Surrogate-model predictions

surrogate HSE06 predicts that W on Hf's site next to interstitial Cu in HfO2 in Pca21 has an E_bind for W_Hf^{0} + Cu_i^{+} → (W_Hf–Cu_i)^{+} (positive = bound) of 0.51 eV. ML-predicted HSE06 predicts that Ge-site Ti complexed with Ge-site Hf in α-quartz germania in P3_121 has an E_bind for neutral defects (positive = bound) of 0.05 eV. ML-predicted HSE06 predicts that an interstitial N atom complexed with an interstitial F atom in 2H-tungsten diselenide has an E_bind for F_i^{-} + N_i^{2+} → (F_i–N_i)^{+} (positive = bound) of 1.14 eV. ML-predicted HSE06 gives O-site Te complexed with Sc-site Ge in cubic scandia (remark: shallow levels aren't counted) a (3+/+) level relative to the valence band maximum of 1.57 eV.